Estimated by a model fitted to DFT

Within surrogate HSE06, the F(O)-C(Al) associate in θ-Al2O3 (space group C2/m, no. 12) is found to have a binding energy (positive if they attract) (C_Al(-2) + F_O(-1) → C_Al–F_O(-3)) of 3.12 eV.